Compound  Space group  Functional  Band-gap shift per unit pressure [meV/GPa]
triclinic Sn₅OF₁₁  P1, no. 1  ML-r2SCAN+U  -107